Estimates, from a fitted model

For each compound: ML-estimated Debye temperature [kelvin]; ML-estimated maximum zone-centre phonon frequency [cm-1]; ML-estimated linear thermal expansion coefficient [×10⁻⁶ K⁻¹]; ML-estimated volume per atom [Å³/atom]; ML-estimated thermal conductivity [W m⁻¹ K⁻¹]
NaRh2Se3.88Te0.12: 200 252 14.5 20.7 2.05
Ca2MnGaO4.95S0.1: 470 787 10.9 12.55 3.83
PrSbS: 270 258 13.7 25.4 11.5
MgPb: 140 164 27.7 25.7 63
TaFeP: 460 433 8.1 12.79 9.4
K2PtS6: 210 439 31.3 24.6 1.72
LuPd2Al0.6Sn0.4: 230 271 14.1 17.66 19.0
Mo3Re2Ge3: 360 318 8.3 14.92 10.1
CeVAs2: 280 262 13.1 20.6 3.70
Zr0.06Ti0.94Si2: 680 435 11.2 14.24 44.3
ErMnSi: 340 332 12.0 18.31 3.69
NaAl0.98Ga0.02Ge: 280 334 23.7 21.8 2.93
MgNi3N: 340 573 12.2 10.91 15.9
Tm2Pt2.4Mg0.6: 210 251 12.3 19.62 24.1
LaY3B4O12: 530 1291 7.9 11.61 3.40
ZrCd3Co2P2W: 320 395 10.9 16.08 6.3
cubic Ga0.96B0.04As (F-43m): 350 411 6.3 22.2 14.2
PrFe2Bi2Se2O4: 240 488 12.8 17.41 1.46
Ti2P2O: 400 562 10.4 15.84 6.2
Hf2BW3: 330 511 5.5 15.92 21.6
PdPt2: 260 210 9.7 14.90 66
Pd3Pt4Si13: 370 414 10.1 15.57 23.1
V2Cd2Cu6Pt2O17: 330 787 7.6 12.07 2.35
cubic Zr4Ag2O (Fd-3m): 230 412 10.4 18.06 2.75